* CaSbZn2Au4 (P4/mmm): ML-r²SCAN density of states at the Fermi energy including spin-orbit interaction 0.312 per eV per atom